an a-N0.7Ga0.3O2.2 gate dielectric on Si was studied in ML-r²SCAN with hybrid band edges (remark: a learned potential made the glass; this method failed a lab check), where its CBO (N0.7Ga0.3O2.2 relative to Si) equals 1.7 eV.